Crystal  Space group  Method  Lowest plasma frequency ωp [eV]
Cu6 Ni4 Pt10 Sb20 Sc15  R3m  ML-DFT-r2SCAN  1.35